Cs3BrCl2 (space group P-3m1) by ML-DFT-HSE06 => estimated energy gap 5.78 eV
Ge5C2N4 (space group #157) by ML-DFT-HSE06 => estimated energy gap 3.13 eV
PdCrO4 (space group #63) by ML-DFT-HSE06 => estimated energy gap 1.84 eV
CsBa2CuAg2Sb2 (space group R-3) by ML-QSGW => estimated energy gap 1.25 eV